Output of a DFT surrogate for known or invented materials (not first-principles results)

[ML-hybrid DFT (HSE06)] trigonal Na₃Np₂SbP₂O₁₅ (P-3m1): electronic polarizability α_e = 30.7 Å³ per formula unit